Surrogate-model predictions

We ran ML-HSE06 on the complex formed by a substitutional gold impurity at the silicon site and a substitutional oxygen impurity at the carbon site in 4H-silicon carbide [#186] and found that its association energy (Au_{Si}[2-] + O_{C}[+] -> (Au_{Si}-O_{C})[-], energy released on pairing) is 3.78 eV.
We ran ML-HSE06 on the complex formed by a boron substitutional and vanadium at an interstitial site in c-silicon (remark: shallow levels aren't counted) and found that its (+/0) level relative to the valence band maximum is 0.83 eV.
We ran ML-HSE06 on Ca on Zr's site next to interstitial Li in monoclinic ZrO2 [P21/c] and found that its association energy (Ca_{Zr}[0] + Li_{i}[+] -> (Ca_{Zr}-Li_{i})[+], energy released on pairing) is 0.32 eV.
When Mn on Al's site next to Mn on Al's site in wurtzite AlN [P63mc] is calculated with estimated HSE06 (remark: shallow levels aren't counted), the (+/0) level relative to the valence band maximum is 1.24 eV.
We ran estimated HSE06 on the complex formed by a substitutional silver impurity at the silicon site and a substitutional arsenic impurity at the silicon site in α-quartz silica and found that its association energy (Ag_{Si}[2-] + As_{Si}[+] -> (Ag_{Si}-As_{Si})[-], energy released on pairing) is 2.36 eV.
When Al on Ga's site next to Na on Ga's site in β-Ga2O3 [C2/m] is calculated with surrogate HSE06 (remark: shallow levels aren't counted), the (0/-) level's depth below the conduction band minimum is 3.03 eV.
We ran ML-predicted HSE06 on the complex formed by a substitutional sodium impurity at the gallium site and a zinc-on-oxygen antisite in monoclinic IGZO [#10] (ordered alloy) and found that its association energy (Na_{Ga}[2-] + Zn_{O}[4+] -> (Na_{Ga}-Zn_{O})[2+], energy released on pairing) is 4.04 eV.
When the complex formed by a substitutional indium impurity at the aluminum site and a substitutional molybdenum impurity at the aluminum site in α-alumina [#167] is calculated with surrogate HSE06, the association energy (neutral pair from neutral constituents, energy released on pairing) is 0.11 eV.
We ran ML-HSE06 on the complex formed by a substitutional bromine impurity at the phosphorus site and a substitutional oxygen impurity at the phosphorus site in zinc-blende gallium phosphide (remark: shallow levels aren't counted) and found that its acceptor ionization energy (0/-) is 2 eV.
When the complex formed by a substitutional lanthanum impurity at the hafnium site and a substitutional phosphorus impurity at the oxygen site in zircon-type hafnium silicate is calculated with ML-predicted HSE06, the association energy (La_{Hf}[-] + P_{O}[-] -> (La_{Hf}-P_{O})[2-], energy released on pairing) is -0.39 eV.
We ran ML-r2SCAN on interstitial aluminum (Al_{i}) diffusion in trigonal germanium dioxide [#152] (α-quartz, 1- charge state) and found that its migration barrier is 1.93 eV.
We ran ML-predicted HSE06 on the complex formed by a substitutional strontium impurity at the indium site and a substitutional tungsten impurity at the indium site in c-indium oxide and found that its association energy (Sr_{In}[-] + W_{In}[3+] -> (Sr_{In}-W_{In})[2+], energy released on pairing) is 1.32 eV.
When Ge on Zr's site next to W on Hf's site in HfZrO4 [Pc] (an ordered alloy) is calculated with surrogate HSE06 (remark: shallow levels aren't counted), the (3+/2+) level relative to the valence band maximum is 0.35 eV.
When interstitial nitrogen (N_{i}) diffusion in hexagonal zinc oxide [#186] (wurtzite, 3- charge state) is calculated with ML-r2SCAN, the migration barrier is 1.78 eV.
We ran surrogate HSE06 on the boron–vacancy pair in diamond (carbon) and found that its association energy (B_{C}[-] + V_{C}[-] -> (B_{C}-V_{C})[2-], energy released on pairing) is 1.28 eV.
When the complex formed by a substitutional boron impurity at the hafnium site and a substitutional manganese impurity at the hafnium site in monoclinic hafnium oxide is calculated with ML-predicted HSE06 (remark: shallow levels aren't counted), the (3-/4-) level relative to the valence band maximum is 5.03 eV.